Estimated by a model fitted to DFT

3C-SiC (F-43m), Lu on Si's site next to Ta on C's site
functional: ML-estimated HSE06
remark: shallow levels aren't counted
ε(2+/1+) − E$_v$: 0.44 eV

diamond cubic Si (Fd-3m), Ag on Si's site next to interstitial Ni
functional: ML-estimated HSE06
remark: shallow levels aren't counted
ε(0/1−) − E$_v$: 0.69 eV

CdTe, potassium–iron defect pair (K$_{\mathrm{Cd}}$–Fe$_{\mathrm{i}}$)
functional: estimated HSE06
pairing energy (positive means attraction) for n-type limit, E$_F$ = E$_c$: 0.12 eV

A-La$_2$O$_3$, beryllium–titanium defect pair (BeLa–TiLa)
functional: ML-estimated HSE06
pairing energy (positive means attraction) for Be$_{\mathrm{La}}^{1-}$ + Ti$_{\mathrm{La}}^{1-}$ ⇌ (Be$_{\mathrm{La}}$-Ti$_{\mathrm{La}}$)$^{2-}$: 0.29 eV

InGaZnO$_4$ (P2/m, No. 10), hafnium–silicon defect pair (HfGa–SiIn), an ordered alloy
functional: surrogate HSE06
pairing energy (positive means attraction) for Hf$_{\mathrm{Ga}}^{1+}$ + Si$_{\mathrm{In}}^{1+}$ ⇌ (Hf$_{\mathrm{Ga}}$-Si$_{\mathrm{In}}$)$^{2+}$: -0.03 eV

rhombohedral LaAlO$_3$, Ni$_{\mathrm{i}}$ diffusion, neutral
functional: surrogate r2SCAN
migration barrier: 1.21 eV

wurtzite GaN (P63mc), Si on N's site next to Y on Ga's site
functional: ML-HSE06
pairing energy (positive means attraction) for Si$_{\mathrm{N}}^{1+}$ + Y$_{\mathrm{Ga}}^{0}$ ⇌ (Si$_{\mathrm{N}}$-Y$_{\mathrm{Ga}}$)$^{1+}$: 0.03 eV

bixbyite In$_2$O$_3$ (Ia$\bar{3}$, No. 206), cadmium–oxygen defect pair (Cd$_{\mathrm{In}}$–O$_{\mathrm{i}}$)
functional: estimated HSE06
remark: shallow levels aren't counted
ε(2+/1+) − E$_v$: 0.18 eV

m-HfO$_2$, tantalum–tungsten defect pair (TaHf–WHf)
functional: ML-HSE06
pairing energy (positive means attraction) for Ta$_{\mathrm{Hf}}^{0}$ + W$_{\mathrm{Hf}}^{0}$ ⇌ (Ta$_{\mathrm{Hf}}$-W$_{\mathrm{Hf}}$)$^{0}$: 0.11 eV

alpha-quartz SiO$_2$, substitutional tellurium impurity at the oxygen site complexed with a vanadium interstitial defect
functional: estimated HSE06
remark: shallow levels aren't counted
ε(2+/1+) − E$_v$: 3.07 eV

hexagonal BN, selenium–iron defect pair (Se$_{\mathrm{N}}$–Fe$_{\mathrm{i}}$)
functional: ML-HSE06
remark: shallow levels aren't counted
ε(0/1−) − E$_v$: 4.16 eV

ZnO, manganese–vacancy pair moving on the zinc sublattice, -2 charge state
functional: surrogate r2SCAN
migration barrier: 1.07 eV